Estimates, from a fitted model

As discussed, the ML-estimated lattice constant c of P-3m1 ZnNa1.9Li0.1O2 is 6.23 Å.